junction between CdSe and AlAs₁₋ₓSbₓ (x = 0.25), coherently strained to (001)-oriented InAs by ML-HSE06 + spin-orbit coupling (remark: this method failed a lab check) -> hole barrier from the first layer into the second -0.9 eV
Y₈InAl₂ (011) (Immm) by ML-DFT-r2SCAN -> surface energy 1.1 J/m2